Estimated by a model fitted to DFT

## VP (10-10)/RbLaO₂ (0001) interface
ML-estimated r2SCAN+rVV10 results
remark: this method failed a lab check: work of separation
work of separation: 0.37 J/m²